Estimated by a model fitted to DFT

Crystal	Space group	Case	Method	Neutral complex dissociation energy [eV]
β-Si3N4	P63/m	Ge at a site normally held by Si paired with Be occupying one Si site at nearest-neighbour distance	surrogate HSE06	0.15